Surrogate-model predictions

Calculations on an extra O atom between lattice sites immediately neighbouring the Na_Al substitutional defect in wurtzite AlN in P63mc with ML-HSE06 yield a complex binding energy for total charge +2 of 1.25 eV. With surrogate HSE06, we obtain for aluminum in place of one silicon atom next to substitutional nitrogen on the oxygen sublattice in low quartz (SiO2) an energy gain upon Al_Si(-1) + N_O(-1) → Al_Si–N_O(-2) of -1.78 eV. With ML-predicted r2SCAN, we obtain for Co on interstitial sites carrying total charge +1 in orthorhombic YF3 a migration barrier of 1.35 eV. With ML-HSE06, we obtain for Mg substituting for Y next to a vacant Y site in bixbyite Y2O3 (remark: shallow levels aren't counted) a ε(0/-1) referenced to the valence band edge of 1.61 eV. With surrogate HSE06, we obtain for Sr substituting for Ge directly beside substitutional Si on the Ge site in rutile GeO2 (remark: shallow levels aren't counted) a depth of the +2/+1 level below the CBM of 3.65 eV. Calculations on a complex of Mg at a Zn site and a Ta_Zn substitution in zinc-blende ZnS with ML-predicted HSE06 yield a pair binding energy for a Fermi level at mid-gap of 0.09 eV. With estimated HSE06, we obtain for substitutional Sc on the Ti site next to one Ga atom in place of a host O atom in tetragonal SrTiO3 (remark: shallow levels aren't counted) a E(+2/0) − E_VBM of 2.35 eV. Calculations on one Sc atom in place of a host Si atom and a single H interstitial on neighbouring sites in β-Si3N4 in P63/m with surrogate HSE06 (remark: shallow levels aren't counted) yield a ε(0/-2) above the valence band maximum of 4.03 eV. Calculations on diffusing Pt interstitials in the +4 charge state in bixbyite In2O3 with ML-predicted r2SCAN yield a migration barrier of 1.89 eV. Calculations on Si on La's site next to interstitial Ni in hexagonal La2O3 in P-3m1 with estimated HSE06 (remark: shallow levels aren't counted) yield a (+3/+2) level measured from the valence band maximum of 2.18 eV. Calculations on C occupying one O site next to an interstitial O atom in α-Al2O3 with surrogate HSE06 (remark: shallow levels aren't counted) yield a position of the -1/-2 level above the VBM of 5.37 eV. With ML-estimated HSE06, we obtain for the Zr_Zn substitutional defect and a vacant Zn site side by side in zinc-blende ZnSe (remark: shallow levels aren't counted) a ε(+1/0) referenced to the valence band edge of 0.11 eV.